These calculated values have been blurred a little, so none is exact

The F–Lu complex (F_O–Lu_Hf) in monoclinic HfO2 (P2_1/c) was studied in approximate HSE06, where its binding energy ((F_O–Lu_Hf)′ from F_O× + Lu_Hf′, > 0 is attractive) equals 0.01 eV.
Within approximate HSE06, the B–Zr complex (B_Al–Zr_Al) in wurtzite AlN (remark: some electrons of B_Al–Zr_Al(-2) may be the host's own) is found to have a binding energy ((B_Al–Zr_Al)′′ from B_Al× + Zr_Al′ + e⁻, > 0 is attractive) of 0.68 eV.
The B–Cl complex (B_C–Cl_C) in 4H-SiC was studied in approximate HSE06, where its binding energy (neutral defects, > 0 is attractive) equals 2.31 eV.
The Al–Hf complex (Al_Ga–Hf_Ga) in monoclinic Ga2O3 was studied in approximate HSE06, where its binding energy ((Al_Ga–Hf_Ga)• from Al_Ga× + Hf_Ga•, > 0 is attractive) equals 0.11 eV.
Within approximate HSE06, the As–H complex (As_Si–H_i) in α-quartz SiO2 (P3_221) is found to have a binding energy ((As_Si–H_i)′′ from As_Si′ + H_i′, > 0 is attractive) of -0.94 eV.
The S–vacancy complex (S_N–Va_Ga) in wurtzite GaN (P6_3mc) was studied in approximate HSE06 (remark: S_N–v_Ga can rearrange into a lower defect), where its binding energy (neutral defects, > 0 is attractive) equals 3.89 eV.
The Hf–Hf complex (Hf_Zr–Hf_Zr) in monoclinic ZrO2 was studied in approximate HSE06, where its binding energy (Fermi level at the host's own trapped hole's level, > 0 is attractive) equals -0.11 eV.
Within approximate HSE06, the P–Y complex (P_Si–Y_Hf) in hafnon (HfSiO4) (remark: some electrons of P_Si–Y_Hf(-4) may be the host's own; P_Si–Y_Hf(-4) may not be converged; some electrons of P_Si(-3) may be the host's own) is found to have a binding energy ((P_Si–Y_Hf)′′′′ from P_Si′′′ + Y_Hf′, > 0 is attractive) of -0.83 eV.